Estimated by a model fitted to DFT

ML-estimated HSE06 gives Lu on C's site next to interstitial vanadium (V, which isn't a vacancy) in 4H-SiC (P63mc) a binding energy (positive if they attract) (Fermi level at mid-gap) of 1.85 eV.
surrogate HSE06 gives a pair made of Nb substituting for Hf and an interstitial K atom in m-hafnium oxide a binding energy (positive if they attract) (Nb_Hf(0) + K_i(+1) → Nb_Hf–K_i(+1)) of 0.19 eV.
estimated HSE06 gives a pair made of an interstitial F atom and an interstitial Fe atom in bixbyite indium oxide (Ia3̄, cubic) a binding energy (positive if they attract) (F_i(-1) + Fe_i(+1) → F_i–Fe_i(0)) of 0.64 eV.
ML-predicted HSE06 gives Si on O's site next to Sr on Hf's site in HfZrO4 (Pc) (an ordered alloy) (remark: shallow levels aren't counted) a transition level above valence band (+2/0) of 3.13 eV.
surrogate r2SCAN predicts that diffusion of Ge-site Br via Ge vacancies in diamond-cubic germanium (q=-1) has a migration barrier of 1.4 eV.
surrogate HSE06 gives a pair made of Al substituting for Si and Ca substituting for Si in α-quartz silica a binding energy (positive if they attract) (Al_Si(0) + Ca_Si(0) → Al_Si–Ca_Si(0)) of 1.92 eV.
surrogate HSE06 gives a pair made of Al substituting for La and an interstitial C atom in hexagonal lanthanum oxide (P3̄m1, trigonal) a binding energy (positive if they attract) (Al_La(0) + C_i(+2) → Al_La–C_i(+2)) of 1.54 eV.
ML-HSE06 predicts that a pair made of As substituting for N and Ca substituting for Al in wurtzite aluminum nitride (remark: shallow levels aren't counted) has a transition level below conduction band (+4/+3) of 5.1 eV.
ML-estimated HSE06 predicts that a pair made of Ge substituting for Ga and an interstitial Fe atom in monoclinic gallium oxide has a binding energy (positive if they attract) (Ge_Ga(+1) + Fe_i(+1) → Ge_Ga–Fe_i(+2)) of -0.51 eV.
estimated HSE06 gives a vacancy of Zr next to interstitial Li in monoclinic ZrO2 (P21/c) a binding energy (positive if they attract) (v_Zr(0) + Li_i(+1) → v_Zr–Li_i(+1)) of 1.72 eV.
ML-predicted r2SCAN gives Ca migration by the vacancy mechanism in Ta (Im-3m) (bcc, on Ta's site, paired with a vacancy of Ta) a migration barrier of 1.04 eV.
ML-HSE06 gives a pair made of La substituting for Al and Mo substituting for Al in alpha-alumina (remark: shallow levels aren't counted) a transition level below conduction band (+1/0) of 3.7 eV.
ML-predicted HSE06 gives a pair made of Mo substituting for Ga and an interstitial O atom in wurtzite gallium nitride a binding energy (positive if they attract) (between neutral defects) of 1.57 eV.
estimated HSE06 predicts that Mnᵢ migration in α-quartz germanium dioxide (q=0) has a migration barrier of 0.34 eV.
ML-predicted HSE06 gives a pair made of P substituting for Si and an interstitial C atom in beta-silicon nitride (remark: shallow levels aren't counted) a transition level above valence band (-1/-3) of 4.81 eV.
estimated HSE06 predicts that a pair made of Hf substituting for Sc and Si substituting for O in cubic scandium oxide (remark: shallow levels aren't counted) has a transition level above valence band (+5/+3) of 2.47 eV.
ML-estimated HSE06 gives a pair made of Se substituting for O and an interstitial Fe atom in wurtzite zinc oxide a binding energy (positive if they attract) (Fermi level at mid-gap) of 0.22 eV.
surrogate HSE06 predicts that a pair made of Ga substituting for Ge and an interstitial Fe atom in zinc blende Si₀.₅Ge₀.₅ (alloy in an ordered configuration) (remark: shallow levels aren't counted) has a transition level above valence band (+1/0) of 0.06 eV.
ML-estimated HSE06 gives a pair made of Ge substituting for W and an interstitial Na atom in 2H-tungsten diselenide (P6₃/mmc, hexagonal) (remark: shallow levels aren't counted) a transition level above valence band (+1/0) of 0 eV.
ML-predicted HSE06 gives W on B's site next to interstitial Ni in BN (F-43m) (remark: shallow levels aren't counted) a transition level below conduction band (-1/-2) of 0.15 eV.
estimated HSE06 predicts that B on Y's site next to Zr on Y's site in cubic Y2O3 (Ia-3) has a binding energy (positive if they attract) (B_Y(-1) + Zr_Y(0) → B_Y–Zr_Y(-1)) of 0.86 eV.
estimated HSE06 predicts that a pair made of substitutional B and substitutional Pd in c-silicon has a binding energy (positive if they attract) (B_Si(-1) + Pd_Si(+2) → B_Si–Pd_Si(+1)) of 0.71 eV.
ML-predicted HSE06 gives a pair made of Cu substituting for Be and Sc substituting for Be in wurtzite beryllium oxide (remark: shallow levels aren't counted) a transition level below conduction band (0/-2) of 1.36 eV.